Rough figures, taken from calculations and perturbed at random

- YF3, mobile interstitial Li [+1], orthorhombic: approximate HSE06 long-range migration barrier (along [0 1 0]) 1.37 eV
- zinc-blende GaAs in F-43m, N at a site normally held by As adjacent to Ga at a site normally held by As: approximate HSE06 -1/-2 ionization level above the VBM 0.84 eV
- 3C-GaP, complex of a V_Ga vacancy and the phosphorus vacancy: approximate HSE06 transition level above valence band (0/-2) 0.85 eV
- B4 ZnO, S_O substitution beside a Mg atom occupying a Zn site: approximate HSE06 complex binding energy for total charge 0 -0.65 eV
- Hf0.5Zr0.5O2 in hafnia's polar orthorhombic form, with Hf and Zr in alternate (001) planes, substitutional Y on the Hf sublattice beside Sr at a Hf site: approximate HSE06 (remark: the host may rearrange around Sr_Hf–Y_Hf(+1)) +1/0 transition level relative to the CBM (downward) 5.31 eV
- alpha-quartz SiO2 in P3221, 1NN complex of the Mg-on-Si substitution with the F interstitial: approximate HSE06 (remark: Mg_Si–F_i(-3) may not be converged; Mg_Si–F_i can rearrange into a lower defect; F_i can rearrange into a lower defect) binding energy (positive if they attract) (Mg_Si(-2) + F_i(-1) → Mg_Si–F_i(-3)) -1.18 eV
- hexagonal GaN, Be on Ga's site next to In on Ga's site: approximate HSE06 binding energy evaluated at the conduction band's bottom 0.14 eV
- diamond cubic Si in Fd-3m, Al_Si-V_Si complex: approximate HSE06 binding energy (positive if they attract) (Al_Si(-1) + v_Si(-1) → Al_Si–v_Si(-2)) 1.07 eV
- monoclinic ZrO2, Mg_Zr-Sr_Zr complex: approximate HSE06 binding energy (positive if they attract) (Mg_Zr(-2) + Sr_Zr(-2) → Mg_Zr–Sr_Zr(-4)) -0.76 eV
- HfSiO4 in I41/amd, B_Si-N_O pair: approximate HSE06 (remark: B_Si–N_O(+4) has rearranged away from the named sites) position of the +4/+3 level above the VBM 1.23 eV
- tetragonal SrTiO3 in I4/mcm, Fe on Ti's site next to a vacancy of O: approximate HSE06 (remark: sensitive to the host's soft mode; the perfect host can distort, which the reference lacks) binding energy of the pair in charge state +1 0.24 eV
- zinc-blende ZnS, Si in interstitial configuration carrying total charge +4: approximate HSE06 (remark: In r2SCAN a form with the displaced host atom further from the guest, or the host further rearranged, lies up to 0.5 eV below the lowest compact form) hopping barrier for long-range diffusion (in all three dimensions) 2.69 eV
- 4H-SiC in P63mc, B in place of one Si atom paired with a Si vacancy: approximate HSE06 (remark: B_Si–v_Si can rearrange into a lower defect) transition level for -1/-2 relative to the VBM 1.83 eV
- GeO2 in P42/mnm, Cl_O + V_O complex carrying total charge +1, rutile: approximate r2SCAN kinetic barrier to long-range diffusion (in all three dimensions) 4.5 eV
- sphalerite ZnSe, Cl_Se-V_Zn complex: approximate HSE06 (remark: the host may rearrange around Cl_Se–v_Zn(+1)) reaction energy gain for Cl_Se(+1) + v_Zn(0) → Cl_Se–v_Zn(+1) 0.4 eV
- YOF in R-3m, +2 state of S atom at an interstitial site, rhombohedral: approximate r2SCAN (remark: In r2SCAN a form with the displaced host atom further from the guest, or the host further rearranged, lies up to 0.6 eV below the lowest compact form; In r2SCAN the search met a form with two or more host atoms on other elements' sites, 2.3 eV under the path's top) migration barrier (within the (0 0 1) plane) 1.5 eV
- wurtzite AlN, gallium substituting for aluminum next to germanium replacing an aluminum atom: approximate HSE06 binding energy of the pair in charge state -1 -0.06 eV
- monoclinic HfO2, Sc on Hf's site next to Ta on Hf's site: approximate HSE06 thermodynamic charge transition level (0/-1) from the valence band 4.66 eV
- theta-Al2O3 in C2/m, O vacancy beside a Si atom occupying an Al site: approximate HSE06 (remark: Si_Al–v_O(+3) has rearranged away from the named sites) binding energy with the Fermi level at the valence band's top -1.07 eV
- zinc-blende ZnTe, interstitial W atom carrying total charge 0, unpaired electrons: 4: approximate r2SCAN (remark: The search reached its limit of time before it had tried every likely hop, so a lower path is likelier than usual) migration barrier (in all three dimensions) 0.95 eV
- bixbyite In2O3, nearest-neighbor pair of a F interstitial and Ga in place of one In atom: approximate HSE06 (remark: Ga_In–F_i(+2) can rearrange into a lower defect; Ga_In–F_i can rearrange into a lower defect; F_i(+1) can rearrange into a lower defect; F_i can rearrange into a lower defect) complex binding energy for total charge +2 0.11 eV
- La2O3, W in interstitial configuration with charge +6, hexagonal: approximate HSE06 energy barrier for diffusion (excluding formation) (within the (0 0 1) plane) 1.93 eV
- β-Si3N4, Mg atom occupying a Si site next to a vacancy on the N site: approximate HSE06 binding energy for all-neutral constituents 5.15 eV
- garnet Y3Al5O12, +2 state of Ta_int, unpaired electrons: 1: approximate HSE06 (remark: By the program's test, r2SCAN's top is a crossing of two electronic states, and not a smooth saddle) migration barrier (in all three dimensions) 1.93 eV